Machine-learning estimates, not calculations

crystal, system, method, result
polar orthorhombic HfO2, substitutional Sr on the Hf site and a single Se atom replacing O on neighbouring sites, ML-estimated HSE06, binding energy of the +4 complex 2.83 eV
4H-SiC, substitutional Sb on the C site immediately neighbouring Bi substituting for Si, surrogate HSE06, binding energy (positive if they attract) (Bi_Si(+1) + Sb_C(+1) → Bi_Si–Sb_C(+2)) -0.68 eV